monoclinic ZrS3(001) with a L12 VIr3(110) overlayer by ML-r2SCAN+rVV10 with HSE06 band edges (remark: this method failed a lab check) -> hole barrier 1.76 eV